Calculated results with some random noise added

HfO2 (Pca21), Si on Hf's site next to a vacancy of O by approximate HSE06 -> (-/0) defect level above the top of the valence band 4.65 eV